Machine-learning estimates, not calculations

ML-r2SCAN+rVV10 gives a C2/m niobium diantimonide (001)/Fm-3m sodium chloride (100) stack (remark: this method failed a lab check: work of separation) a work of separation of 0.56 J/m2.
ML-r2SCAN+rVV10 predicts that FeSi-structured cobalt monosilicide (110) with a potassium (110) overlayer (remark: this method has passed no lab check, and failed one on pairs that react) has a work of separation of 1.3 J/m2.
ML-r2SCAN+rVV10 gives a P63/mcm pentatitanium trisilicide (10-10)/P-3m1 nickel ditelluride (0001) stack a work of separation of 2.46 J/m2.
ML-r2SCAN+rVV10 predicts that Fd-3m YIr2(110) on P42/mnm RuO2(101) has a work of separation of 3.3 J/m2.
ML-r2SCAN+rVV10 gives a Pm-3m CuAu3 (111)/Im-3m lithium (111) stack a work of separation of 2.37 J/m2.
ML-r2SCAN+rVV10 predicts that Fd-3m CoAl2O4(110) on P31c Si3N4(10-10) has a work of separation of 3.4 J/m2.
ML-r2SCAN+rVV10 gives a P63/mmc AlTi4N3 (0001)/Fm-3m lead selenide (100) stack (remark: this method failed a lab check: work of separation) a work of separation of 3.11 J/m2.
ML-r2SCAN+rVV10 gives an I4/mmm NbGa3 (001)/P63/mmc titanium monoselenide (10-10) stack a work of separation of 1.46 J/m2.
ML-r2SCAN+rVV10 gives a P6/mmm yttrium diboride (10-11)/Fm-3m rubidium oxide (111) stack (remark: this method failed a lab check: work of separation) a work of separation of 0.46 J/m2.
ML-r2SCAN+rVV10 predicts that Pm-3m KZnF3(100) on Fm-3m Rb2Se(111) has a work of separation of 0.39 J/m2.
ML-r2SCAN+rVV10 gives Pnnm InS(010) on P-3m1 Ho2O2Se(0001) a work of separation of 0.55 J/m2.
ML-r2SCAN+rVV10 predicts that a P4/mmm SrNb4O6 (001)/Pm-3m ruthenium aluminide (100) stack has a work of separation of 3.51 J/m2.
ML-r2SCAN+rVV10 predicts that a Pm-3m scandium trialuminide (110)/F-43m indium phosphide (110) stack (remark: this method failed a lab check: work of separation) has a work of separation of 1.71 J/m2.
ML-r2SCAN+rVV10 predicts that P21/m PbTi3O7(100) on Pm-3m RbCaF3(110) has a work of separation of 0.54 J/m2.
ML-r2SCAN+rVV10 predicts that Fm-3m LaSb(100) on R-3c AlF3(10-14) (remark: this method failed a lab check: work of separation) has a work of separation of 0.74 J/m2.
ML-r2SCAN+rVV10 gives P4/mmm TiAl(101) on P4/mbm Ta3B2(110) a work of separation of 4.89 J/m2.